Estimates, from a fitted model

For each compound: ML-estimated shear modulus G [GPa]; ML-estimated highest zone-centre phonon frequency [cm^-1]; ML-estimated hardness [HV]; ML-estimated thermal conductivity [W/mK]
Fe₀.₄₇Co₃.₅₃: 80 281 195 113
TiFeCo₀.₂₅Sb₀.₉₅Mg₀.₀₅: 70 324 768 6.2
Ge₀.₆Ti₂.₄O₅: 69 824 980 2.27
TaB₁.₄₂P₀.₅: 200 782 2242 35.9
ScTaO₄: 90 848 856 5.1
K₀.₉₂Na₀.₀₈F (Fm3̄m, No. 225): 16 242 37.0 3.59
ZnCoLa₂Sb₂: 38 224 380 1.67
AlZn₇: 40 286 349 67
In(HO)3: 30 3430 278 3.85
CuAl₀.₈₃Cr₀.₁₇O₂: 77 796 842 4.65
Sr3P2: 21 237 245 1.77
Mg3Se: 23 281 151 23.7
P₂ClF₁₇: 4.6 1204 104 1.10
Be₂Ge₀.₀₇₃₅Si₀.₄₁₆₅Sn₀.₅Bi₀.₀₁: 80 588 975 17.0
Nb₄FeCo₃: 75 311 1095 11.4
Si8Cr5: 140 470 1115 9.7
Ba₀.₉₂Bi₄.₇₂Ge₇.₂₈Pd₄: 29 227 417 7.1
CaB₂H₁₄S₂: 9 2802 142 1.86
Al₀.₈Co₆.₃₂Ti₀.₀₃₅₂W₀.₈₄₄₈: 100 312 491 20.2
CeAl₂Ge₂: 38 341 443 22.1
Hf0.25Ti0.75C0.964: 190 674 2805 34.3
TlCdInSe3: 13 221 120 0.58
Cu₄Mg(GeTe₃)₂: 20 286 264 1.45
Co₃Pd: 73 258 201 91